Surrogate-model predictions

We ran estimated r2SCAN+rVV10 on P-3m1 Ge2As2Te5(0001) on Fm-3m MnS(100) and found that its work of separation is 0.43 J/m². We ran estimated r2SCAN+rVV10 on R-3m PdCoO2(01-12) on Fm-3m SrF2(110) (remark: this method failed a lab check: work of separation) and found that its work of separation is 0.68 J/m².